Compound	Space group	Theory	C13 [GPa]
tetragonal Co2Zn3O5F2	I4/mmm	ML-r²SCAN	123
Ca3La3Mg8Ti3In10	C2	ML-r²SCAN	25
Zn3TaAl	Cmcm	ML-r²SCAN	77
triclinic CoLaGe2	P-1	ML-r²SCAN	57
orthorhombic AcSi2	Cmcm	ML-r²SCAN	49
orthorhombic Zr15Ti6P21Pd27W4	Amm2	ML-r²SCAN	133
tetragonal BiPd14Mn	P4/mmm	ML-r²SCAN	148
MnZr2C3	Immm	ML-r²SCAN	122
monoclinic Ag8Ni3MgBa4As8	Pm	ML-r²SCAN	50
Mg5Zn4In6Fe5	I-4	ML-r²SCAN	43
orthorhombic TaTi2Si	Cmcm	ML-r²SCAN	122
CaZnS2	Pna21	ML-r²SCAN	45